Machine-learning estimates, not calculations

## P4/mmm FePt(101) on Pnnm NiSb2(101)
estimated r2SCAN+rVV10 results
work of separation (WoS): 2.06 J m⁻²

## tetragonal Mo2B(101) grown on cubic PdCu3(100)
estimated r2SCAN+rVV10 results
work of separation (WoS): 3.91 J m⁻²

## cubic Fe(110) grown on trigonal MgBr2(0001)
estimated r2SCAN+rVV10 results
remark: this method failed a lab check: work of separation
work of separation (WoS): 0.22 J m⁻²

## tetragonal Ta3B2(111) grown on hexagonal BeO(10-10)
estimated r2SCAN+rVV10 results
remark: this method failed a lab check: work of separation
work of separation (WoS): 2.25 J m⁻²

## body-centered cubic V(100) grown on cubic ZrRh3(100)
estimated r2SCAN+rVV10 results
work of separation (WoS): 5.66 J m⁻²

## orthorhombic Cu2SnTe3(010) grown on cubic TaC(100)
estimated r2SCAN+rVV10 results
work of separation (WoS): 0.79 J m⁻²

## Cmce Ga(100) on Pnma TiB(101)
estimated r2SCAN+rVV10 results
work of separation (WoS): 3.61 J m⁻²

## D03 LaMg3(100) grown on orthorhombic Ge2ON2(110)
estimated r2SCAN+rVV10 results
remark: this method failed a lab check: work of separation
work of separation (WoS): 3.17 J m⁻²

## cubic ScSe(100) grown on A15 Cr3Si(100)
estimated r2SCAN+rVV10 results
work of separation (WoS): 2.07 J m⁻²

## Pd(001) on Ti2N(110) (anti-rutile structure)
estimated r2SCAN+rVV10 results
remark: this method has passed no lab check, and failed one on pairs that react
interfacial cleavage energy: 4.49 J m⁻²

## B2 ThTe(110) grown on cubic RbBr(110)
estimated r2SCAN+rVV10 results
remark: this method failed a lab check: work of separation
work of separation (WoS): 0.56 J m⁻²

## tetragonal SnO2(101) grown on hexagonal WS2(0001)
estimated r2SCAN+rVV10 results
work of separation (WoS): 0.42 J m⁻²

## tetragonal Bi2O2Te(101) grown on rhombohedral KLuS2(0001)
estimated r2SCAN+rVV10 results
work of separation (WoS): 0.71 J m⁻²

## hexagonal MoTe2(0001) grown on pyrite-type PtAs2(110)
estimated r2SCAN+rVV10 results
work of separation (WoS): 0.37 J m⁻²

## cubic V3Sn(100) grown on orthorhombic Zr2Se(110)
estimated r2SCAN+rVV10 results
work of separation (WoS): 3 J m⁻²

## tetragonal HfH2(101) grown on orthorhombic CaSnO3(010)
estimated r2SCAN+rVV10 results
remark: this method failed a lab check: work of separation
work of separation (WoS): 2.42 J m⁻²